Q: What does ML-r²SCAN give for Sr2RhC2 [P-3m1]?
A: The intraband plasma frequency is 3.35 eV.

Task: estimate the ML-r²SCAN result for hexagonal FeTa$_4$S$_8$ [P6$_3$/mmc, #194].
Answer: intraband plasma frequency 1.78 eV

Task: estimate the ML-r²SCAN result for tetragonal NaSi$_5$Se$_4$ [I4/mmm, #139].
Answer: intraband plasma frequency 2.99 eV

Task: estimate the ML-r²SCAN+rVV10 result for monoclinic FePdSe$_4$ [C2/m, #12].
Answer: intraband plasma frequency 3.04 eV

Task: estimate the ML-r²SCAN result for LaGa4Pt [Pmn21].
Answer: intraband plasma frequency 3.79 eV

Task: estimate the ML-r²SCAN result for cubic Zr$_6$PdIn [Pm-3, #200].
Answer: intraband plasma frequency 3.23 eV

Task: estimate the ML-r²SCAN result for orthorhombic Zn$_2$NiGa [Imm2, #44].
Answer: intraband plasma frequency 6.52 eV

Q: What does ML-r²SCAN give for Ge7Bi4Te6S2 [P-3m1]?
A: The intraband plasma frequency is 0.70 eV.

Q: What does ML-r²SCAN give for trigonal Ta$_2$Zr$_2$Au [P3m1, #156]?
A: The intraband plasma frequency is 3.67 eV.

Q: What does ML-r²SCAN give for monoclinic Y$_4$FeNi$_{18}$C [P2$_1$/m, #11]?
A: The intraband plasma frequency is 2.50 eV.

Task: estimate the ML-r²SCAN result for orthorhombic SrVF [Cmcm, #63].
Answer: intraband plasma frequency 2.39 eV

Q: What does ML-r²SCAN give for Sr4SiGa12 [C2/m]?
A: The intraband plasma frequency is 3.74 eV.